Values estimated by a neural network for real and hypothetical materials.

Calculations on Co(0001) on BaO(001) (rock salt structure) with ML-r2SCAN+rVV10 (remark: this method failed a lab check) yield an interfacial work of separation of 0.97 J/m^2. Calculations on Ga(010) bonded to AlPO4(10−12) (berlinite structure) with ML-r2SCAN+rVV10 (remark: this method failed a lab check) yield an interfacial work of separation of 0.42 J/m^2. Calculations on Pd(111) on Ti-ended Ti3SiC2(0001) (312 MAX structure) with ML-r2SCAN+rVV10 (remark: this method failed a lab check) yield an interfacial work of separation of 5.64 J/m^2. With ML-r2SCAN+rVV10, we obtain for Ag(001) bonded to Al2SiO5(101) (andalusite structure) (remark: this method failed a lab check) an interfacial work of separation of 0.60 J/m^2. Calculations on V(110) on TiSi2(111) (C49 structure) with ML-r2SCAN+rVV10 (remark: this method failed a lab check) yield an interfacial work of separation of 4.35 J/m^2. With ML-r2SCAN+rVV10, we obtain for Ta(110) bonded to TaN-terminated Ta2N(10−11) (ε-Fe2N structure) (remark: this method failed a lab check) an interfacial work of separation of 4.06 J/m^2. With ML-r2SCAN+rVV10, we obtain for Al3Sc(111) on TiB(210) (FeB structure) (remark: this method failed a lab check) an interfacial work of separation of 3.10 J/m^2. Calculations on RuAl(110) on VN(110) (rock salt structure) with ML-r2SCAN+rVV10 (remark: this method failed a lab check) yield an interfacial work of separation of 3.77 J/m^2. Calculations on Sb(0001) bonded to Mo-terminated MoC(0001) (tungsten carbide structure) with ML-r2SCAN+rVV10 (remark: this method failed a lab check) yield an interfacial work of separation of 1.74 J/m^2. Calculations on Zn(0001) on MgWO4(010) (wolframite structure) with ML-r2SCAN+rVV10 (remark: this method failed a lab check) yield an interfacial work of separation of 0.44 J/m^2. With ML-r2SCAN+rVV10, we obtain for Cd(0001) bonded to SiO2(110) (rutile structure) (remark: this method failed a lab check) an interfacial work of separation of 0.52 J/m^2. Calculations on Al(001) bonded to AlPO4(10−12) (berlinite structure) with ML-r2SCAN+rVV10 (remark: this method failed a lab check) yield an interfacial work of separation of 0.42 J/m^2. Calculations on Cu(001) bonded to KTaO3(110) (cubic perovskite structure) with ML-r2SCAN+rVV10 (remark: this method failed a lab check) yield an interfacial work of separation of 0.92 J/m^2. Calculations on V(110) bonded to HfSiO4(100) (zircon structure) with ML-r2SCAN+rVV10 (remark: this method failed a lab check) yield an interfacial work of separation of 1.78 J/m^2. With ML-r2SCAN+rVV10, we obtain for Pt3Sn(111) bonded to W2C(111) (ζ-Fe2N structure) (remark: this method failed a lab check) an interfacial work of separation of 3.55 J/m^2. Calculations on Tl(0001) on B-ended NbB2(0001) (aluminium diboride structure) with ML-r2SCAN+rVV10 (remark: this method failed a lab check) yield an interfacial work of separation of 1.60 J/m^2. Calculations on CuAu(101) bonded to Ta-terminated TaN(0001) (ε-TaN structure) with ML-r2SCAN+rVV10 (remark: this method failed a lab check) yield an interfacial work of separation of 4.48 J/m^2. Calculations on RuAl(110) bonded to TiB(101) (FeB structure) with ML-r2SCAN+rVV10 (remark: this method failed a lab check) yield an interfacial work of separation of 4.26 J/m^2. Calculations on Cu(111) bonded to CaF2(110) (fluorite structure) with ML-r2SCAN+rVV10 (remark: this method failed a lab check) yield an interfacial work of separation of 0.48 J/m^2. With ML-r2SCAN+rVV10, we obtain for Sn(100) bonded to LiYF4(112) (scheelite structure) (remark: this method failed a lab check) an interfacial work of separation of 0.29 J/m^2. With ML-r2SCAN+rVV10, we obtain for Tl(0001) bonded to Si-terminated Ti3SiC2(0001) (312 MAX structure) (remark: this method failed a lab check) an interfacial work of separation of 1.34 J/m^2. Calculations on CoAl(110) bonded to Sc2Si2O7(111) (thortveitite structure) with ML-r2SCAN+rVV10 (remark: this method failed a lab check) yield an interfacial work of separation of 1.00 J/m^2. With ML-r2SCAN+rVV10, we obtain for Ba(110) bonded to In2O3(11−20) (corundum structure) (remark: this method failed a lab check) an interfacial work of separation of 2.37 J/m^2. Calculations on CuAu(101) bonded to VN(001) (rock salt structure) with ML-r2SCAN+rVV10 (remark: this method failed a lab check) yield an interfacial work of separation of 1.63 J/m^2.